At the ML-r²SCAN level, the (112) surface of Mg3Al2Zn18Ag3Sn2 (P4/nmm) shows a surface energy per unit area of 0.76 J/m².